* Pa-3 CuS2(100) on Pmc21 ScAlN2(010) [wurtzite (10-10)]: ML-r2SCAN+rVV10 shortest nearest-neighbor distance across the interface 1.9 Å
* Ta₅Si₃(101) [I4/mcm] on a KErS₂(101̄4) [R3̄m] substrate: ML-r2SCAN+rVV10 shortest nearest-neighbor distance across the interface 2.5 Å
* SiO₂(101) [P4₁2₁2] on a Ti₃SiC₂(0001) [P6₃/mmc] substrate: ML-r2SCAN+rVV10 shortest nearest-neighbor distance across the interface 2.0 Å
* ScAl₃(100) [Pm3̄m] on a Sr₂GeSe₄(100) [Ama2] substrate: ML-r2SCAN+rVV10 shortest nearest-neighbor distance across the interface 2.6 Å